ML estimates (not calculations)

[ML-r2SCAN] β-Ga2O3(100)/Zr3In interface: interface energy per unit area = -4.12 J/m²
[ML-r2SCAN] ScB2 on Ga2AsSb(110): interface energy per unit area = 1.09 J/m²
[ML-r2SCAN] AlGaAs2(110)/niobium monosulfide interface: interface energy per unit area = 0.26 J/m²
[ML-r2SCAN] Zr2Pd on Ga2AsP(001): interface energy per unit area = -0.53 J/m²
[ML-r2SCAN] LuB2 on Si(111), with segregated S: interface energy per unit area = 0.61 J/m²
[ML-r2SCAN] Cu2As on InAlAs2(001): interface energy per unit area = 0.50 J/m²
[ML-r2SCAN] zinc telluride (110)/ScNi2Ga interface: interface energy per unit area = 0.05 J/m²
[ML-r2SCAN] β-Ga2O3(001)/Ni2In3 interface: interface energy per unit area = 1.38 J/m²